Neural-network predictions for real and hypothetical materials:

Calculations on amorphous Ti31As69 with ML-r2SCAN+rVV10 (remark: a learned potential made the glass) yield an elastic modulus (E) of 67 GPa.
Calculations on crystalline W3Mg deposited on amorphous HfO2, with 4.5 interfacial O atoms per nm² with ML-r²SCAN (remark: a learned potential made the glass) yield an unrelaxed interfacial separation energy per unit area of 3.37 J m⁻².